Surrogate-model predictions

surrogate r²SCAN+rVV10 run on P63/mmc GaSe(0001) on P63/mmc GaS(0001) finished: ideal work of separation = 0.29 J/m2
surrogate r²SCAN+rVV10 run on CoGe(100)/AgYTe2(001) (remark: this method failed a lab check: work of separation) finished: ideal work of separation = 0.99 J/m2
surrogate r²SCAN+rVV10 run on Ti2C(111)/MoB(001) finished: ideal work of separation = 5.43 J/m2
surrogate r²SCAN+rVV10 run on Fd-3m Bi2Ir2O7(111) on Pm-3m NiAl(111) finished: ideal work of separation = 3.12 J/m2
surrogate r²SCAN+rVV10 run on BaMgF4(010)/CdSnP2(110) finished: ideal work of separation = 0.57 J/m2
surrogate r²SCAN+rVV10 run on RhSi(100)/KH(100) (remark: this method failed a lab check: work of separation) finished: ideal work of separation = 1.13 J/m2
surrogate r²SCAN+rVV10 run on IrO2(100)/BaAu2O4(112) (remark: this method failed a lab check: work of separation) finished: ideal work of separation = 1.93 J/m2
surrogate r²SCAN+rVV10 run on P4/nmm SrTiN2(001) on Fm-3m SnF3(100) finished: ideal work of separation = 0.75 J/m2
surrogate r²SCAN+rVV10 run on hexagonal Co(10-11)/monoclinic MoO2(10-1) finished: ideal work of separation = 2.15 J/m2
surrogate r²SCAN+rVV10 run on tetragonal HfO2(001)/Ga3PO7(11-20) finished: ideal work of separation = 1.81 J/m2
surrogate r²SCAN+rVV10 run on TiTc(111)/CaF2(111) (remark: this method failed a lab check: work of separation) finished: ideal work of separation = 0.69 J/m2
surrogate r²SCAN+rVV10 run on CuTe(001)/AlB2(0001) finished: ideal work of separation = 0.36 J/m2